Q: What does ML-r2SCAN+rVV10 with HSE06 band edges give for substitutional vanadium on the Mg site in ordered Mg0.25Hg0.5Cd0.25Te (I-42m) (remark: further charges may be stable)?
A: The charge-state transition level (1+/0) under the CBM is 0.36 eV.

Task: estimate the ML-HSE06 result for substitutional C on the Se site (CSe) in AgCd2InSe4 (silver cadmium indium selenide) (I-42m) (remark: further charges may be stable).
Answer: charge-state transition level (1+/0) under the CBM 0.90 eV

Q: What does ML-HSE06 give for Y on Ba's site in BaY2Ge3O10 (P21/m) (remark: further charges may be stable)?
A: The charge-state transition level (1+/0) under the CBM is 0.84 eV.

Task: estimate the ML-HSE06 result for an interstitial H atom (H(i)) in N2O3(SeO4)2 (C2/c) (remark: further charges may be stable).
Answer: charge-state transition level (1+/0) under the CBM 1.88 eV

Q: What does ML-r2SCAN with HSE06 band edges give for Ba on K's site in KY(CN2)2 (Pbcn) (remark: further charges may be stable)?
A: The charge-state transition level (1+/0) under the CBM is 0.66 eV.

Q: What does ML-HSE06 give for Fe on Mo's site in Sr2CaMoO6 (P21/c) (remark: further charges may be stable)?
A: The charge-state transition level (1+/0) under the CBM is 2.73 eV.

Q: What does ML-HSE06 give for substitutional Pd on the N site (PdN) in LiB9N (R-3m) (remark: further charges may be stable)?
A: The charge-state transition level (1+/0) under the CBM is 1.75 eV.

Task: estimate the ML-r2SCAN with HSE06 band edges result for Mg on K's site in KMgAs3O9 (P21/c) (remark: further charges may be stable).
Answer: charge-state transition level (1+/0) under the CBM 1.12 eV

Task: estimate the ML-DD-RSH-CAM result for a Te-on-Sr antisite defect (TeSr) in SrTe (strontium telluride) (P6_422) (remark: further charges may be stable).
Answer: charge-state transition level (1+/0) under the CBM 2.03 eV

Q: What does ML-r2SCAN+rVV10 with HSE06 band edges give for an interstitial H atom (H(i)) in Ca5P4 (calcium phosphide) (Cmce) (remark: further charges may be stable)?
A: The charge-state transition level (1+/0) under the CBM is 0.53 eV.

Q: What does ML-DD-RSH-CAM give for substitutional Sn on the Bi site (SnBi) in YBiTe3 (yttrium bismuth telluride) (P2_1/m) (remark: further charges may be stable)?
A: The charge-state transition level (1+/0) under the CBM is 1.01 eV.

Task: estimate the ML-HSE06 result for substitutional Si on the Al site (SiAl) in SrAl2O4 (strontium aluminum oxide) (P2_1) (remark: further charges may be stable).
Answer: charge-state transition level (1+/0) under the CBM 0.14 eV

Task: estimate the ML-HSE06 result for substitutional C on the S site (CS) in YCuTeS (P2_1/c) (remark: further charges may be stable).
Answer: charge-state transition level (1+/0) under the CBM 1.06 eV

Task: estimate the ML-HSE06 result for substitutional S on the F site (SF) in BaF2 (barium fluoride) (Fm-3m) (remark: further charges may be stable).
Answer: charge-state transition level (1+/0) under the CBM 5.11 eV

Task: estimate the ML-r2SCAN with HSE06 band edges result for interstitial Ag in AgInO2 (R-3m) (remark: further charges may be stable).
Answer: charge-state transition level (1+/0) under the CBM 0.06 eV

Q: What does ML-HSE06 give for substitutional As on the Ge site (AsGe) in ordered Sr0.5Ca1.5Ge (Pmc2_1) (remark: further charges may be stable)?
A: The charge-state transition level (1+/0) under the CBM is 0.00 eV.